Estimates, from a fitted model

# ML-estimated volume per atom [Å³]; ML-estimated bulk modulus B [gigapascals]
Rb5Zr2Cl13 30.0 13.6
NiTa2Cl12 25.1 14.4
Co2H5C2TeN5O5 11.73 27.8
As2Sr3 32.3 39.4
LaAl6In10Sb5 26.5 48.3
Mg0.1Ba1.9LaC3O9F 13.41 72
La3TlSnS7 24.8 53
CoCrH2SeO7 10.88 61
Br2C10H3IN2O2 15.12 11.4
Ca2AuGe3 22.3 61
HoMg2SbO6 11.51 158
Sr8Mg4Cu7P20 20.0 65
RbLiSnF6 14.97 26.1
NaMn3Cd2O8 11.42 155
WSO6 13.87 30.7
Sb2ZnAg 24.7 54